Compound  Space group  Method  Unscreened intraband plasma energy [eV]
TiAuB  Cmcm  ML-DFT (r2SCAN)  4.15
Mg2SnGe2Pt10  No. 123  ML-DFT (r2SCAN)  3.68
NbFeCu  No. 64  ML-DFT (r2SCAN)  3.15
La2CuSi3  No. 44  ML-DFT (r2SCAN)  3.27
TiVB2  Immm  ML-DFT (r2SCAN)  4.12
Ba4In9SiSb4  No. 123  ML-r2SCAN+rVV10  3.56
Ni4Ag3Ir2F2  No. 63  ML-DFT (r2SCAN)  3.10
Pt3PdGa4  P4/mmm  ML-DFT (r2SCAN)  6.79
SrCrAgGa2  P4/nmm  ML-DFT (r2SCAN)  4.04
YMg14VCrIr3  No. 38  ML-DFT (r2SCAN)  2.86
ScPd8Al2  No. 71  ML-DFT (r2SCAN)  4.28
ZrNb5Ru6  No. 10  ML-DFT (r2SCAN)  3.90
Sc2OZn3Ge3  No. 38  ML-DFT (r2SCAN)  3.10
InZrSe2  R-3m  ML-r2SCAN+rVV10  4.16
Hf3Zr3NbN8  No. 166  ML-DFT (r2SCAN)  5.26
La2Ca6PtAg  No. 225  ML-DFT (r2SCAN)  2.37
Y12Mn2B3PS6  P-3m1  ML-DFT (r2SCAN)  1.75
Cu2Ni3SnPo  Immm  ML-DFT (r2SCAN)  4.59
Sc8AsSb3Te3  No. 166  ML-DFT (r2SCAN)  2.32
In7Al  No. 225  ML-DFT (r2SCAN)  9.63
Mg2ZrNi2Ge2Te  No. 156  ML-DFT (r2SCAN)  3.15
MgSc4Ti15Fe9Mo3  No. 111  ML-DFT (r2SCAN)  2.40
Y8Zn3Ag6As4Au  No. 164  ML-DFT (r2SCAN)  2.68
Mg3Al4  No. 148  ML-DFT (r2SCAN)  8.07